Formula, Symmetry, System, Theory, Remark, Result
TeMgScOx glass (Te:Mg:Sc = 51:27:22), -, -, ML-r2SCAN, a learned potential made the glass, predicted bandgap energy with band tails included 2.81 eV
FeIr₂Se₄, Fd-3m, "neutral Va(Se) center, Se-rich chemical potentials", ML-r2SCAN, -, formation energy 3.16 eV
BaSiF6, R-3m, interstitial F, ML-r2SCAN with HSE06 band edges, further charges may be stable, (0/-) charge transition level above the VBM 3.28 eV
SnSe₂ (stannic selenide), P-3m1, Ag(Sn) center, ML-HSE06, further charges may be stable, (+/0) charge transition level above the VBM 0.30 eV
Sb3Pd on amorphous ZrO2 with 7 O/nm² between them, -, -, ML-r2SCAN, a learned potential made the glass, work of separation W_sep without relaxation 2.41 J/m2
Dy₂Se₃ (dysprosium sesquiselenide), Pnma, "neutral Va(Dy) center, Dy-rich chemical potentials", ML-r2SCAN, -, formation energy 7.29 eV
Eu₂Mo₂O₇, Imma, -, ML-r2SCAN+U, -, intraband plasma frequency 1.26 eV
Gd₃VO₇, P-1, -, ML-r2SCAN, -, bulk modulus B0 116 GPa